Estimated by a model fitted to DFT

Compound; Functional; Remark; Work per unit area to separate the interface into two free surfaces [J m⁻²]
R-3m Ti8C5(01-12) on Fm-3m LiI(100); ML-predicted r2SCAN+rVV10; this method failed a lab check: work of separation; 0.5
I4/mmm Bi2O2Se(103) on F-43m BeTe(110); ML-predicted r2SCAN+rVV10; -; 0.7
Nb(110) deposited on Ta4N5(001); ML-predicted r2SCAN+rVV10; -; 3.4
ZrGe(001) deposited on AlNbO4(20-1); ML-predicted r2SCAN+rVV10; this method failed a lab check: work of separation; 1.8